{"formula": "RhSbTe", "sg": "Pca21", "xc": "ML-DFT (r2SCAN)", "mean electron effective mass [m_e]": 0.80}
{"formula": "GdFeO3-type BiO3Rh", "xc": "ML-r²SCAN+rVV10", "mean electron effective mass [m_e]": 1.44}
{"formula": "C15H11NO3S", "sg": "P-1, #2", "xc": "ML-r²SCAN+rVV10", "mean electron effective mass [m_e]": 7.6}
{"formula": "GeInIrO6", "sg": "P42nm, #102", "xc": "ML-DFT (r2SCAN)", "mean electron effective mass [m_e]": 4.7}
{"formula": "TlZnGaF6", "sg": "Imma", "xc": "ML-DFT (r2SCAN)", "mean electron effective mass [m_e]": 1.09}
{"formula": "B2BaMgNa2Se8Sn", "sg": "P-1, #2", "xc": "ML-DFT (r2SCAN)", "mean electron effective mass [m_e]": 0.93}
{"formula": "AgBr5Pu", "sg": "C2/c, #15", "xc": "ML-r²SCAN+rVV10", "mean electron effective mass [m_e]": 12.7}
{"formula": "Ni2O8Sr3W", "sg": "I212121, #24", "xc": "ML-r²SCAN+U", "mean electron effective mass [m_e]": 2.8}